# Output of a DFT surrogate for possibly hypothetical materials

| crystal | theory | remark | predicted Tauc gap [eV] |
|---|---|---|---|
| Si–Al–O–N glass (30.9 at.% Si, 5.9 at.% Al, 48 at.% O and 15.2 at.% N) | ML-r2SCAN with HSE06's shift | a learned potential made the glass; this method failed a lab check | 5.8 |
| amorphous Si53Sr35Ba12 oxide | ML-r2SCAN with HSE06's shift | a learned potential made the glass; this method failed a lab check | 6.0 |
| AsS glass (atomic ratio As:S = 23:77) | ML-r2SCAN with HSE06's shift | a learned potential made the glass; this method failed a lab check | 2.2 |
| amorphous Au86Al14 oxide | ML-r2SCAN with HSE06's shift | a learned potential made the glass; this method failed a lab check | 3.1 |
| amorphous Si96Co4 oxynitride with 70% N | ML-r2SCAN with HSE06's shift | a learned potential made the glass; this method failed a lab check | 4.2 |
| Al–Zn–Ga–O glass (25.7 at.% Al, 14.1 at.% Zn, 3 at.% Ga and 57.2 at.% O) | ML-r2SCAN with HSE06's shift | a learned potential made the glass; this method failed a lab check | 3.9 |
| Bi–Ti–O glass (23.5 at.% Bi, 13.8 at.% Ti and 62.8 at.% O) | ML-r2SCAN with HSE06's shift | a learned potential made the glass; this method failed a lab check | 3.5 |
| Si–Sr–W–O glass (27.9 at.% Si, 3.4 at.% Sr, 2.4 at.% W and 66.3 at.% O) | ML-r2SCAN with HSE06's shift | a learned potential made the glass; this method failed a lab check | 5.2 |
| amorphous Ni62Bi22Ti16 oxide | ML-r2SCAN with HSE06's shift | a learned potential made the glass; this method failed a lab check | 3.6 |
| amorphous Ba49B32Si19 oxide | ML-r2SCAN with HSE06's shift | a learned potential made the glass; this method failed a lab check | 5.7 |
| amorphous N79Hf9P6Ta6 oxide | ML-r2SCAN with HSE06's shift | a learned potential made the glass; this method failed a lab check | 4.4 |
| Ta–Nb–Al–O glass (13.5 at.% Ta, 9.5 at.% Nb, 7.7 at.% Al and 69.2 at.% O) | ML-r2SCAN with HSE06's shift | a learned potential made the glass; this method failed a lab check | 4.4 |
| Si–Zr–O–N glass (30.5 at.% Si, 9.1 at.% Zr, 23 at.% O and 37.5 at.% N) | ML-r2SCAN with HSE06's shift | a learned potential made the glass; this method failed a lab check | 3.6 |
| Ta–La–Si–Ti–O glass (19.5 at.% Ta, 5.6 at.% La, 4.3 at.% Si, 1.6 at.% Ti and 69 at.% O) | ML-r2SCAN with HSE06's shift | a learned potential made the glass; this method failed a lab check | 4.7 |
| Hf–Te–Zr–Si–O glass (18.3 at.% Hf, 7 at.% Te, 5.3 at.% Zr, 2.7 at.% Si and 66.7 at.% O) | ML-r2SCAN with HSE06's shift | a learned potential made the glass; this method failed a lab check | 4.3 |
| Hf–B–O–N glass (28.4 at.% Hf, 11.6 at.% B, 31.8 at.% O and 28.2 at.% N) | ML-r2SCAN with HSE06's shift | a learned potential made the glass; this method failed a lab check | 3.5 |